ML-r2SCAN predicts that the AlGaN₂(000-1)–Ti₃Au interface has an interfacial energy per unit area (γ_int) of -0.60 J/m².